{"compound": "Ca3MgSc8Mn4", "space_group": "Amm2", "method": "ML-DFT (r2SCAN)", "estimated band gap [eV]": 0.00}
{"compound": "Y4IrCu2", "space_group": "R-3m", "method": "ML-DFT (r2SCAN)", "plasma frequency [eV]": 3.25}